Machine-learning estimates for real and hypothetical materials (not simulated directly):

compound	symmetry	functional	estimated band gap with spin-orbit coupling [eV]
La3C2TaO11	#1	ML-r2SCAN meta-GGA	4.30